Predictions of a model fitted to DFT for possibly hypothetical materials.

[ML-r2SCAN+rVV10] P2SbSe6Tl(001) slab [P21, #4], from the bulk band edges: ionisation energy = 5.64 eV
[ML-r2SCAN+rVV10] MgAs4 (101) [P41212]/CsS (010) [Immm], fit 2 (remark: this method failed a lab check): work of interfacial separation = 0.57 J/m²
[ML-TASK] Nb3O22S4V [P-1, #2]: estimated VBM–CBM gap = 2.34 eV
[ML-HSE06 + spin-orbit coupling] interface of GaAsSb (Sb content 68.75%) with GaAsSb (Sb content 43.75%), coherently strained to (001)-oriented GaAs (remark: this method failed a lab check): conduction band offset Ec(GaAs0.5625Sb0.4375) − Ec(GaAs0.3125Sb0.6875) = -0.03 eV
[ML-r2SCAN meta-GGA] LiPd7 [Fm-3m]: shear modulus G = 52 GPa
[ML-HSE06 hybrid DFT] BCoCrGa4O10 [C2/c, #15]: estimated VBM–CBM gap = 2.81 eV
[ML-r2SCAN with HSE06's shift] amorphous Si69Hf31 oxide (remark: a learned potential made the glass; this method failed a lab check): estimated Eg (Tauc) = 6.25 eV
[ML-r2SCAN, quasi-harmonic to first order] CaSb2Si [Pna21, #33]: αV/3 at 300 K (r2SCAN) = 11.2 ×10⁻⁶ K⁻¹
[ML-r2SCAN+rVV10 with HSE06 band edges] 1L-GaSe/Co (0001) interface (remark: this method failed a lab check): electron injection barrier = 0.74 eV
[ML-r2SCAN+rVV10] As8GaIn7 [F-43m, #216]: shear modulus G = 30.0 GPa
[ML-r2SCAN+rVV10] Al (001) on baddeleyite-type ZrO2 (001) (remark: this method failed a lab check): work of separation (WoS) = 1.29 J/m²
[ML-r2SCAN meta-GGA] HfSn on a ZnTe (110) substrate: interface energy E_int = 0.50 J/m²
[an ML model of a learned potential] glassy Al2O3-Sc2O3-SiO2 (molar ratio 56.1:19.3:24.6): density = 3.02 g cm⁻³
[ML-r2SCAN+rVV10] CaLi2Se5SiTe11 [Iba2, #45]: ΔHf = -0.43 eV atom⁻¹
[ML-r2SCAN meta-GGA] AgCs2F6Y [Fm-3m, #225]: ΔHf = -3.23 eV atom⁻¹
[ML-r2SCAN meta-GGA] Ba2InO6Pd [Fm-3m, #225], neutral vacant O site, at the O-rich extreme: defect formation enthalpy ΔHf = 0.57 eV
[ML-r2SCAN+rVV10] glassy TiO2-SiO2-Al2O3 (molar ratio 51.9:40:8.1) (remark: a learned potential made the glass): E_form = -3.13 eV atom⁻¹
[ML-HSE06 + spin-orbit coupling] In0.0625Al0.875Ga0.0625P/Al0.6875Ga0.3125As0.125P0.875 on GaAs(001) (remark: this method failed a lab check): valence band offset Ev(In0.0625Al0.875Ga0.0625P) − Ev(Al0.6875Ga0.3125As0.125P0.875) = -0.18 eV
[ML-HSE06 hybrid DFT] glassy Te61Sb17Si14Se8 (remark: a learned potential made the glass): estimated electronic gap not counting tail states = 1.50 eV
[ML-r2SCAN+rVV10] FeH2O4Ta(100) slab [C2/m, #12]: ionisation energy = 3.05 eV
[ML-r2SCAN meta-GGA] Sr2Ga2SiO7 [P21], at 300 K: κL (isotopically pure) = 2.75 W m-1 K-1
[ML-r2SCAN meta-GGA] NiRhZnIn [F-43m], neutral Zn vacancy, Zn-rich: defect formation enthalpy ΔHf = 1.09 eV
[ML-r2SCAN with HSE06 band edges] Al5As3S3 [Pmm2, #25], N substitutional on S, at the defect's most favorable μ limit (remark: further charges may be stable): formation energy (EF = Eg/2) = 1.77 eV
[ML-r2SCAN+rVV10 with HSE06 band edges] Pd(111) on HfO2(100) (polar orthorhombic hafnia structure): electron injection barrier = 2.50 eV
[ML-r2SCAN meta-GGA] Ba10Mg5In15Pd4Pt6 [Cm]: estimated VBM–CBM gap = 0.00 eV
[ML-HSE06 hybrid DFT] BaO6TeV [P312, #149]: electronic part of the relative permittivity (εel) = 3.61
[ML-HSE06 hybrid DFT] silver antimonate (AgSbO3) [C2/m, #12], vacant Ag site (remark: further charges may be stable): (0/-1) CTL above the VBM = 0.37 eV
[ML-r2SCAN meta-GGA] Li6O7TiZr [C2/c, #15], evaluated at temperature T = 300 K: κL (isotopically pure) = 3.10 W m-1 K-1
[ML-r2SCAN+rVV10] arsenic (As) [R-3m, #166], Sn as a dilute alloying solute: heat of solution with respect to the pure elemental solute = 0.26 eV
[ML-r2SCAN+rVV10 with HSE06 band edges] CaO (100) [Fm-3m] covered by Cu (111) [Fm-3m], fit 2 (remark: this method failed a lab check): electron injection barrier = 2.67 eV
[ML-r2SCAN meta-GGA] amorphous SiO2/HfO2 with a mixed-oxide dipole layer (75% U, 25% Sr) (remark: a learned potential made the glass; this method failed a lab check; the HfO2 is largely crystalline): Vth shift = -0.350 V
[an ML model of a dielectric-dependent hybrid + spin-orbit coupling] interface of NaTaO3 with Na0.5Ag0.5Nb0.25Sb0.75O3, coherently strained to (001)-oriented LaInO3 (remark: this method failed a lab check): valence band offset Ev(NaTaO3) − Ev(Na0.5Ag0.5Nb0.25Sb0.75O3) = -0.31 eV